Values estimated by a neural network for known or invented materials (not first-principles results)

ML-r2SCAN meta-GGA run on Fe [P63/mmc, No. 194], dilute Mn impurity finished: dissolution energy from the elemental solute = 0.2 eV
ML-r2SCAN+rVV10 run on Al1 La8 P3 Te4 [R-3m, No. 166] finished: predicted band-gap energy = 0.0 eV
ML-r2SCAN meta-GGA run on Si(110) contacted by MgB2, with Ga segregated at the interface finished: interfacial energy σ = 0.9 J/m²
ML-r2SCAN and r2SCAN+rVV10 run on Fe1 Ga1 La3 S7 [P63, No. 173] finished: ε∞ = 6.6